Compound	Theory	Remark	Formation energy E_f [eV/atom]
amorphous As32Ge24S44	ML-r2SCAN+D3	a learned potential made the glass	-0.11
Ge33Sb21Se38Te8 glass	ML-r2SCAN+D3	a learned potential made the glass	-0.06
Si0.74Ta0.15Al0.11OxNy glass (N/(N+O) = 0.19)	ML-r²SCAN	a learned potential made the glass	-2.50
Ti0.45Si0.35Sr0.2O1.8 glass	ML-r²SCAN	a learned potential made the glass	-3.09